Formula & Theory & Φ$_{Bn}$ [eV] \\
\hline
film of Ti(0001) on monoclinic tungsten trioxide-structured WO$_{3}$(010) & ML-r²SCAN+rVV10 with HSE06 band edges & -0.03 \\
film of Pd(111) on monazite-structured LaPO$_{4}$(001) & ML-r²SCAN+rVV10 with HSE06 band edges & 3.96 \\
film of K(110) on Ti-terminated tetragonal perovskite-structured PbTiO$_{3}$(100) & ML-r²SCAN+rVV10 with HSE06 band edges & 0.15 \\
Pt(001) on Na2O(110) (antifluorite structure) & ML-r²SCAN+rVV10 with HSE06 band edges & 1.25 \\